Machine-learning estimates for possibly hypothetical materials (not simulated directly):

interface between YGa6 and Si (111), with interfacial Se / ML-r2SCAN with HSE06 band edges (remark: this method failed a lab check) / electron barrier: 0.4 eV
interface between ZrSi2 and AlN (000-1) / ML-r2SCAN with HSE06 band edges (remark: this method failed a lab check) / electron barrier: 2.4 eV
interface between PdBi2 and CdZnTe2 (110) / ML-r2SCAN with HSE06 band edges (remark: this method failed a lab check) / electron barrier: 0.7 eV
interface between RhGa and Ga2AsP (110) / ML-r2SCAN with HSE06 band edges (remark: this method failed a lab check) / electron barrier: 1.1 eV
interface between IrSi and 6H-SiC (000-1) / ML-r2SCAN with HSE06 band edges (remark: this method failed a lab check) / electron barrier: 1.4 eV
interface between LaPd5 and Si (111) / ML-r2SCAN with HSE06 band edges (remark: this method failed a lab check) / electron barrier: 0.6 eV
interface between Rh2P and Si (001), with interfacial Mo / ML-r2SCAN with HSE06 band edges (remark: this method failed a lab check) / electron barrier: 0.5 eV
interface between Lu and Si (110), with interfacial C / ML-r2SCAN with HSE06 band edges (remark: this method failed a lab check) / electron barrier: 0.4 eV
interface between MoIr and AlGaAs2 (110) / ML-r2SCAN with HSE06 band edges (remark: this method failed a lab check) / electron barrier: 0.7 eV
interface between Ti3AlC2 and β-Ga2O3 (001) / ML-r2SCAN with HSE06 band edges (remark: this method failed a lab check) / electron barrier: -0.1 eV
interface between VH2 and N-terminated diamond (001) / ML-r2SCAN with HSE06 band edges (remark: this method failed a lab check) / electron barrier: 3.2 eV
interface between V3Pd and AlN (000-1) / ML-r2SCAN with HSE06 band edges (remark: this method failed a lab check) / electron barrier: 2.2 eV